Surrogate-model predictions

According to estimated r2SCAN+rVV10, monoclinic TiO(20-1) deposited on SnSe(010) [Cmcm] (remark: this method failed a lab check: work of separation) has a work of separation of 1.41 J/m².

At the estimated r2SCAN+rVV10 level, hexagonal Re(10-10) deposited on tetragonal Si3Ge(210) [diamond structure (310)] (remark: this method failed a lab check: work of separation) shows a work of separation of 3.9 J/m².

At the estimated r2SCAN+rVV10 level, fcc Cu(110) deposited on perovskite SrBiO3(10-1) (remark: this method failed a lab check: work of separation) shows a work of separation of 2.1 J/m².

At the estimated r2SCAN+rVV10 level, bcc Nb(100) deposited on hexagonal NdGa2(10-12) shows a work of separation of 3.01 J/m².

According to estimated r2SCAN+rVV10, CoAl(110) on MoN(10−11) (δ-MoN structure) (remark: this method has passed no lab check, and failed one on pairs that react) has a work of separation of 3.8 J/m².

According to estimated r2SCAN+rVV10, tetragonal CaHCl(001) deposited on cubic CaS(100) has a work of separation of 0.21 J/m².

At the estimated r2SCAN+rVV10 level, hcp Lu(10-10) deposited on WC-type ZrTe(10-10) shows a work of separation of 1.96 J/m².

At the estimated r2SCAN+rVV10 level, Fm-3m Pd(111) on R-3m Ba3P2O8(0001) (remark: this method failed a lab check: work of separation) shows a work of separation of 0.56 J/m².

According to estimated r2SCAN+rVV10, tetragonal Pd4S(100) deposited on fcc Pt(111) has a work of separation of 3.5 J/m².

At the estimated r2SCAN+rVV10 level, hexagonal VB2(10-12) deposited on cubic LaMg2(111) shows a work of separation of 3.17 J/m².

According to estimated r2SCAN+rVV10, monoclinic Ni3Sn4(100) deposited on ferroelectric orthorhombic HfO2(100) (remark: this method failed a lab check: work of separation) has a work of separation of 1.28 J/m².

According to estimated r2SCAN+rVV10, fcc Au(111) deposited on antifluorite Ir2P(100) has a work of separation of 3.1 J/m².